A fitted model's guesses for materials that may not exist (not simulated directly).

With ML-r²SCAN+U, we obtain for tetragonal Ba30Ge2MnNiO35 (space group #123) an average electron effective mass of 1.80 m_0.

With ML-r2SCAN meta-GGA, we obtain for monoclinic Ge23O48Si (space group #5) an average electron effective mass of 0.46 m_0.

Calculations on monoclinic K3O8P2Sc (space group #9) with ML-r2SCAN meta-GGA yield an average electron effective mass of 4.1 m_0.

Calculations on trigonal F6HfIn2 (space group #164) with ML-r2SCAN meta-GGA yield an average electron effective mass of 0.54 m_0.

With ML-r2SCAN meta-GGA, we obtain for rhombohedral B18Cd2Cl3K9O34 (space group #160) an average electron effective mass of 1.95 m_0.

With ML-r²SCAN+rVV10, we obtain for triclinic C14H10FNO2 (space group #2) an average electron effective mass of 6.9 m_0.

Calculations on triclinic C10H8Cl4I2Zn (space group #2) with ML-r²SCAN+rVV10 yield an average electron effective mass of 3.8 m_0.

Calculations on monoclinic C12H10Li2N4O10 (space group #11) with ML-r²SCAN+rVV10 yield an average electron effective mass of 4.7 m_0.

Calculations on monoclinic O8SnTiZr2 (space group #3) with ML-r²SCAN+rVV10, without spin-orbit coupling, over all directions yield an average electron effective mass of 3.5 m_0.

With ML-r²SCAN+rVV10, we obtain for RbAgCS3 (space group C2/m) an average electron effective mass of 0.79 m_0.

With ML-r2SCAN meta-GGA, we obtain for rhombohedral Cs2CuP (space group #146) an average electron effective mass of 0.48 m_0.

Calculations on monoclinic B13CdH18P (space group #9) with ML-r2SCAN meta-GGA yield an average electron effective mass of 2.55 m_0.